Estimates for ideal, clean interfaces

Q: What does ML-r²SCAN+rVV10 give for a cubic PdCu₃(110)/tetragonal WO₃(001) junction (remark: this method failed a lab check: work of separation)?
A: The ideal work of separation is 1.1 J/m².

Q: What does ML-r²SCAN+rVV10 give for Im-3m Nb(111) on P-3m1 Nd2O2S(0001) (remark: this method failed a lab check: work of separation)?
A: The ideal work of separation is 1.9 J/m².

Q: What does ML-r²SCAN+rVV10 give for Pnma GeSe(001) on Pnma MoO3(100)?
A: The ideal work of separation is 0.2 J/m².

Task: estimate the ML-r²SCAN+rVV10 result for a cubic ZrRu(100)/monoclinic La₂SiO₅(010) junction (remark: this method failed a lab check: work of separation).
Answer: ideal work of separation 1.4 J/m²